About these data: all values are estimated by a machine-learned model of the named method and are neither calculated nor measured. Some random noise has been added.

[estimated r2SCAN+rVV10] The relaxed work of adhesion for the Au(111)-on-BaO-ended cubic perovskite-type BaZrO3(001) interface carrying an amount of F equivalent to 1/4 ML (remark: this method failed a lab check: a work of adhesion's change between two substrates) is 0.7 J/m2.
For Ru(0001)/PbO(001) (litharge structure) with O at 0.20 monolayer coverage between film and substrate (remark: this method failed a lab check: a work of adhesion's change between two substrates), the film-substrate work of separation (including relaxation, with the impurity remaining on the surface where it is more stable) expected from estimated r2SCAN+rVV10 is 0.93 J/m².
Result for the W(110)/YF3(001) (β-YF3 structure) boundary decorated with P at 9.2 atoms per nm² (remark: not checked against measurements), estimated r2SCAN level, work of separation (relaxed, with the impurity staying on whichever surface gives the lower energy): about 0.3 J/m2.
Checked the estimated r2SCAN+rVV10 relaxed separation work for the Ag(111)-on-Ta-ended TaN(0001) (tungsten carbide structure) interface carrying Cl impurities at 9.6e14 cm⁻² (remark: this method has passed no lab check, and failed one on pairs that react) and got about 0.4 J/m².
In this work, the relaxed work of separation for an overlayer of Bi(0001) on Ta-ended aluminium diboride-type TaB2(0001) with 5.7e14 atoms/cm² of C at the buried interface (remark: not checked against measurements) at the estimated r2SCAN level is 1.3 J/m2.
As for Pd(111) on tungsten carbide-type MoC(10-10) with B at a coverage of 1/3 ML trapped beneath the film (remark: not checked against measurements), the work of separation with estimated r2SCAN comes out at 2.4 J/m2.
The table lists the estimated r2SCAN relaxed work of separation for an overlayer of Sr(111) on CuAl2-type W2B(101) with 1.75 ML of O at the buried interface (remark: not checked against measurements) as 2.2 J/m².
Method: estimated r2SCAN+rVV10; property: relaxed adhesion energy (work per area to split the interface, minimized over which surface keeps the impurity); structure: In(101) on VN(001) (rock salt structure) with F at a dose of 8.2e14 cm^-2 between them (remark: this method has passed no lab check, and failed one on pairs that react); value: about 1.2 J/m2.
Result for the In(101)/B-ended aluminium diboride-type VB2(0001) interface with an amount of Cl equivalent to 0.43 ML (remark: this method has passed no lab check, and failed one on pairs that react), estimated r2SCAN+rVV10 level, work of separation (relaxed, with the impurity staying on whichever surface gives the lower energy): about 1.4 J/m².
For the relaxed separation work for an interface holding 12.8 atoms of S per square nanometre between Zn(0001) and Al2O3(0001) (corundum structure) (remark: this method failed a lab check: a work of adhesion's change between two substrates), the estimated r2SCAN+rVV10 value is 1.0 J/m2.
Within estimated r2SCAN+rVV10, the work of separation after relaxation for the Ba(110)/rock salt-type MgO(001) stack with Cl at 4.7 atoms per nm² between the layers (remark: this method failed a lab check: a work of adhesion's change between two substrates) comes to 0.4 J/m2.
